Machine-learning estimates, not calculations

{"formula": "KInTe₂(211) (I4/mcm) with a HoRh(110) (Pm-3m) overlayer", "xc": "ML-r2SCAN+rVV10", "remark": "this method failed a lab check: work of separation", "ideal work of separation [J m-2]": 1.42}
{"formula": "P63/mmc WB2(0001) on Pm-3n Cr3Si(110)", "xc": "ML-r2SCAN+rVV10", "ideal work of separation [J m-2]": 5.76}